Machine-learning estimates, not calculations

Task: estimate the estimated r2SCAN+rVV10 result for cubic Cr(110) on trigonal Sb2Te(0001).
Answer: ideal work of separation 1.78 J/m^2